Approximate values from a learned model for materials that may not exist (not calculations).

ML-r2SCAN predicts that crystalline NbTiN2 on amorphous Al2O3 with 2 O/nm² between them (remark: a learned potential made the glass; this method failed a lab check) has an eWF of 4.53 eV.
ML-r2SCAN gives Ru3Si on amorphous Al2O3 (remark: a learned potential made the glass; this method failed a lab check) an eWF of 4.49 eV.
ML-r2SCAN gives crystalline NbPd on amorphous HfO2 with 2 O/nm² between them (remark: a learned potential made the glass; this method failed a lab check) an eWF of 4.16 eV.
ML-r2SCAN gives W3Cu on amorphous Al2O3 (remark: a learned potential made the glass; this method failed a lab check) an eWF of 4.07 eV.
ML-r2SCAN predicts that crystalline Re on amorphous HfO2 with 7 O/nm² between them (remark: a learned potential made the glass; this method failed a lab check) has an eWF of 4.95 eV.
ML-r2SCAN gives a film of Lu₃W on a-Al₂O₃ (remark: a learned potential made the glass; this method failed a lab check) an eWF of 3.39 eV.
ML-r2SCAN predicts that a film of crystalline Ti₃WN₄ on a-Al₂O₃, interfacial oxygen 2 nm⁻² (remark: a learned potential made the glass; this method failed a lab check) has an eWF of 4.13 eV.
ML-r2SCAN gives a film of crystalline Nb₃MoN₄ on a-HfSiO₄ (remark: a learned potential made the glass; this method failed a lab check) an eWF of 4.04 eV.
ML-r2SCAN predicts that a film of InNi on a-ZrO₂, interfacial oxygen 7 nm⁻² (remark: a learned potential made the glass; this method failed a lab check) has an eWF of 4.86 eV.
ML-r2SCAN predicts that a film of crystalline Nb₃Mo on a-HfO₂ (remark: a learned potential made the glass; this method failed a lab check) has an eWF of 3.82 eV.
ML-r2SCAN predicts that crystalline YPdC2 on amorphous SiO2 (remark: a learned potential made the glass; this method failed a lab check) has an eWF of 3.61 eV.
ML-r2SCAN gives a film of crystalline Nb₃TaN₄ on a-Al₂O₃, interfacial oxygen 7 nm⁻² (remark: a learned potential made the glass; this method failed a lab check) an eWF of 5.85 eV.
ML-r2SCAN predicts that a film of ReZr on a-ZrO₂ (remark: a learned potential made the glass; this method failed a lab check) has an eWF of 3.71 eV.
ML-r2SCAN predicts that Re3W on amorphous ZrO2 (remark: a learned potential made the glass; this method failed a lab check) has an eWF of 4.20 eV.
ML-r2SCAN gives Ta3W on amorphous Al2O3 (remark: a learned potential made the glass; this method failed a lab check) an eWF of 3.89 eV.
ML-r2SCAN gives a film of MgZr on a-Al₂O₃ (remark: a learned potential made the glass; this method failed a lab check) an eWF of 3.43 eV.
ML-r2SCAN gives a film of GaRu on a-Al₂O₃ (remark: a learned potential made the glass; this method failed a lab check) an eWF of 4.03 eV.
ML-r2SCAN predicts that a film of crystalline V₃AlN₄ on a-HfO₂, interfacial oxygen 4.5 nm⁻² (remark: a learned potential made the glass; this method failed a lab check) has an eWF of 5.06 eV.
ML-r2SCAN gives Be3W on amorphous HfSiO4 (remark: a learned potential made the glass; this method failed a lab check) an eWF of 4.01 eV.
ML-r2SCAN predicts that a film of RuZr on a-HfO₂ (remark: a learned potential made the glass; this method failed a lab check) has an eWF of 3.66 eV.
ML-r2SCAN gives a film of Ni₃In on a-ZrO₂ (remark: a learned potential made the glass; this method failed a lab check) an eWF of 4.12 eV.
ML-r2SCAN predicts that a film of SnSr on a-ZrO₂ (remark: a learned potential made the glass; this method failed a lab check) has an eWF of 3.54 eV.
ML-r2SCAN gives a film of largely disordered AlBa on a-Al₂O₃ (remark: a learned potential made the glass; this method failed a lab check) an eWF of 3.14 eV.
ML-r2SCAN predicts that a film of largely disordered Tc on a-HfO₂ (remark: a learned potential made the glass; this method failed a lab check) has an eWF of 4.21 eV.
ML-r2SCAN gives a film of Ca₃Ru on a-HfO₂, interfacial oxygen 4.5 nm⁻² (remark: a learned potential made the glass; this method failed a lab check) an eWF of 3.33 eV.
ML-r2SCAN predicts that a film of CaAl on a-HfO₂ (remark: a learned potential made the glass; this method failed a lab check) has an eWF of 3.23 eV.
ML-r2SCAN gives a film of Ga₃Y on a-HfO₂, interfacial oxygen 2 nm⁻² (remark: a learned potential made the glass; this method failed a lab check) an eWF of 3.70 eV.
ML-r2SCAN predicts that AlPb on amorphous HfO2 with 7 O/nm² between them (remark: a learned potential made the glass; this method failed a lab check) has an eWF of 3.96 eV.
ML-r2SCAN predicts that a film of crystalline VNbC₂ on a-Al₂O₃, interfacial oxygen 7 nm⁻² (remark: a learned potential made the glass; this method failed a lab check) has an eWF of 4.70 eV.
ML-r2SCAN predicts that a film of largely disordered NbTa on a-HfSiO₄ (remark: a learned potential made the glass; this method failed a lab check) has an eWF of 4.04 eV.
ML-r2SCAN gives a film of TlBe on a-ZrO₂ (remark: a learned potential made the glass; this method failed a lab check) an eWF of 3.71 eV.
ML-r2SCAN gives a film of crystalline Ni₃Ru on a-HfO₂ (remark: a learned potential made the glass; this method failed a lab check) an eWF of 4.65 eV.